Estimates, from a fitted model

# ML-estimated bandgap [eV]; ML-estimated atomic volume [Å³]; ML-estimated enthalpy of formation ΔH_f [eV per atom]; ML-estimated highest phonon frequency [cm^-1]; ML-estimated melting temperature [kelvin]
CdSb2Te4 = 0.44 31.4 -0.22 159 818
Hg2MoO3 = 2.11 16.61 -1.22 738 1022
Hg2In2Se5 = 1.23 27.9 -0.44 235 1031
K2MnICl5 = 2.31 28.7 -1.55 306 712
LiEuP4O12 (lithium europium tetraphosphate) = 3.69 12.33 -2.73 1266 1196
Cd2ScNbO6 = 3.56 12.27 -2.57 747 1933
MgMoSe0.4O3.6 = 3.44 15.35 -2.26 922 1275
Se9H5BrKO2 = 2.38 20.3 -0.35 1696 458